amorphous Ge0.8Ta0.2O2.1 on 4H-SiC by ML-r2SCAN with hybrid band edges (remark: a learned potential made the glass; this method failed a lab check) → electron tunneling barrier 0.43 eV
Ca3OSn (No. 221), F-for-O substitution by ML-HSE06 (remark: further charges may be stable) → (0/+) CTL above the VBM 0.29 eV